Machine-learning estimates, not calculations

## ZnS, interstitial Be in charge state +2, zinc-blende
ML-r2SCAN results
migration barrier: 0.79 eV

## bulk 2H-WSe2, mobile interstitial Mo, q = +2
ML-predicted r2SCAN results
hopping barrier for long-range diffusion: 1.3 eV

## SiC (F-43m), Sc migration by the interstitial mechanism, 3C, charge +3
ML-predicted r2SCAN results
kinetic barrier to long-range diffusion: 2.95 eV

## polar orthorhombic HfO2, +2 state of the interstitial Ag atom
ML-estimated r2SCAN results
long-range migration barrier: 1.83 eV

## wurtzite AlN, +3 state of vacancy-mediated Ga_N (V_N partner)
estimated r2SCAN results
energy barrier for diffusion (excluding formation): 3.68 eV

## BeO (P63mc), phosphorus hopping via vacancies, wurtzite, on O's site, paired with a vacancy of O, charge -1
ML-estimated r2SCAN results
migration barrier: 5.02 eV

## Si, Ta(Si) diffusing via V(Si) with charge 0, diamond-cubic
ML-HSE06 results
migration barrier: 2.28 eV

## SiGe, ordered as zinc blende (the real alloy is random), Re in interstitial configuration with charge +3
ML-predicted r2SCAN results
kinetic barrier to long-range diffusion: 1.59 eV

## BN (F-43m), Cr migration by the interstitial mechanism, zinc-blende, charge +3
ML-estimated HSE06 results
migration enthalpy: 2.55 eV

## rhombohedral LiTaO3 (#161), vanadium hopping between interstitial positions, q=+5
ML-HSE06 hybrid DFT results
migration barrier: 2.11 eV

## SiO2, interstitially diffusing Cr [+1], α-quartz
estimated r2SCAN results
kinetic barrier to long-range diffusion: 0.42 eV

## zinc-blende ZnSe, Si(Zn) diffusing via V(Zn) in charge state 0
ML-r2SCAN results
migration barrier: 2.01 eV